All results below come from a machine-learned surrogate that estimates what the named method would give; none is a calculation or measurement. Some random noise has been added.

Within ML-predicted r²SCAN, the segregation energy per dopant atom for the PdGe/Ge(111) heterointerface hosting Zn at an interstitial site (remark: an idealized interface) comes to about -2.5 eV.
The entry for an interstitial H atom sitting between the NiSi (MnP type) film and the Ge(100) surface (remark: an idealized interface) records the ML-predicted r²SCAN interfacial segregation energy (energy at the preferred interface site, taking the semiconductor interior as zero) as -1.2 eV.
With exchange and correlation described by ML-predicted r²SCAN, the interface segregation energy (referenced to the dopant inside the semiconductor, negative if the best interface site attracts it) for one Be atom in place of a host Si atom at the interface of Si(100) with an overlayer of RhIn (remark: an idealized interface) is about -2.2 eV.
The value we adopt for the ML-predicted r²SCAN segregation energy (best interface site versus semiconductor bulk, negative values favour pile-up) of the PdCoO2/Si(111) heterointerface hosting a single Ta interstitial (remark: an idealized interface) is -2.1 eV.
If you need the bulk-to-interface transfer energy (dopant energy at the best interface site minus that in the semiconductor) for Sb on a host lattice site located at the Si(100)/amorphous Al2Hf2O7 boundary (remark: an idealized interface; a learned potential made the glass), ML-predicted r²SCAN gives -0.2 eV.
If ML-predicted r²SCAN is used for substitutional S on the Si site at an interface site in the TiPt3/Si(110) stack (remark: an idealized interface), the resulting bulk-to-interface segregation energy is about -2.4 eV.
Density functional theory with ML-predicted r²SCAN puts the bulk-to-interface transfer energy (dopant energy at the best interface site minus that in the semiconductor) for an interface between ScPd3 and Si(111) containing the Hf_i defect (remark: an idealized interface) at -3.2 eV.
